Estimates for ideal, clean interfaces

ML-r²SCAN+rVV10 run on pyroxene-type BiGaO3(010)/orthorhombic Si2N2O(100) finished: separation work = 0.57 J m⁻²
ML-r²SCAN+rVV10 run on monoclinic TaSb2(001)/orthorhombic Cu3Sn(100) finished: separation work = 2.35 J m⁻²
ML-r²SCAN+rVV10 run on orthorhombic Fe3Al2Si4(021)/tetragonal ZnGeAs2(110) (remark: this method failed a lab check: work of separation) finished: separation work = 1.73 J m⁻²
ML-r²SCAN+rVV10 run on cubic Ir(100)/cubic CdF2(110) (remark: this method failed a lab check: work of separation) finished: separation work = 1.17 J m⁻²
ML-r²SCAN+rVV10 run on cubic LaPt2(100)/tetragonal Ba4Sb2O(001) (remark: this method failed a lab check: work of separation) finished: separation work = 1.5 J m⁻²
ML-r²SCAN+rVV10 run on Pm-3m LaPb3(111) on P42/nmc Nb4O5(201) finished: separation work = 1.5 J m⁻²
ML-r²SCAN+rVV10 run on monoclinic TaSb2(001)/tetragonal InGaSb2(100) [zincblende (110)] (remark: this method failed a lab check: work of separation) finished: separation work = 1.5 J m⁻²
ML-r²SCAN+rVV10 run on AgMg(110) on ZrSiO4(100) (zircon structure) (remark: this method failed a lab check: a work of adhesion's change between two substrates) finished: ideal work of separation (W_sep) = 0.86 J m⁻²
ML-r²SCAN+rVV10 run on cubic Nb3Ge(110)/orthorhombic GeS(001) (remark: this method failed a lab check: work of separation) finished: separation work = 3.63 J m⁻²
ML-r²SCAN+rVV10 run on cubic CsBr(110)/monoclinic InTaO4(110) finished: separation work = 0.47 J m⁻²
ML-r²SCAN+rVV10 run on fcc Au(111)/cubic GaP(111)A (remark: this method failed a lab check: work of separation) finished: separation work = 1.8 J m⁻²
ML-r²SCAN+rVV10 run on triclinic Nb2Se9(010)/rock-salt NiO(100) finished: separation work = 0.64 J m⁻²
ML-r²SCAN+rVV10 run on orthorhombic Ir2Si(001)/orthorhombic V2MoO8(010) (remark: this method failed a lab check: work of separation) finished: separation work = 1.95 J m⁻²
ML-r²SCAN+rVV10 run on AlB2-type YSi2(10-10)/α-CdP2(100) (remark: this method failed a lab check: work of separation) finished: separation work = 0.75 J m⁻²
ML-r²SCAN+rVV10 run on orthorhombic VB(001)/trigonal TiTe2(0001) finished: separation work = 1.26 J m⁻²
ML-r²SCAN+rVV10 run on bcc Nb(111)/cubic InSb(111)A (remark: this method failed a lab check: work of separation) finished: separation work = 2.72 J m⁻²
ML-r²SCAN+rVV10 run on tetragonal CuAl2(110)/rhombohedral BaNiF6(11-20) (remark: this method failed a lab check: work of separation) finished: separation work = 3.87 J m⁻²
ML-r²SCAN+rVV10 run on tetragonal CaO2(001)/trigonal BaMg2Sb2(0001) finished: separation work = 2.29 J m⁻²
ML-r²SCAN+rVV10 run on bcc Nb(100)/tetragonal Ta2Se(001) finished: separation work = 2.25 J m⁻²
ML-r²SCAN+rVV10 run on tetragonal SrWO4(001)/tetragonal Ba4As2O(001) finished: separation work = 0.69 J m⁻²
ML-r²SCAN+rVV10 run on Ce(111) deposited on Ga2O3(100) (β-gallia type) (remark: this method failed a lab check: a work of adhesion's change between two substrates) finished: ideal work of separation (W_sep) = 1.53 J m⁻²
ML-r²SCAN+rVV10 run on Be(0001) deposited on Si3N4(10−10) (α-silicon nitride type) (remark: this method failed its lab check) finished: ideal work of separation (W_sep) = 2.43 J m⁻²
ML-r²SCAN+rVV10 run on rock-salt NdTe(100)/orthorhombic CaSc2O4(001) (remark: this method failed a lab check: work of separation) finished: separation work = 0.96 J m⁻²
ML-r²SCAN+rVV10 run on fcc Au(111)/rhombohedral RbPrSe2(0001) (remark: this method failed a lab check: work of separation) finished: separation work = 0.47 J m⁻²
ML-r²SCAN+rVV10 run on monoclinic Ni3Sn4(001)/cubic Rb2TeCl6(110) (remark: this method failed a lab check: work of separation) finished: separation work = 0.37 J m⁻²
ML-r²SCAN+rVV10 run on cubic MgPd(110)/CsCl-type LiTl(100) finished: separation work = 1.58 J m⁻²
ML-r²SCAN+rVV10 run on cubic Lu2O3(110)/rhombohedral SrZrN2(10-14) finished: separation work = 1.66 J m⁻²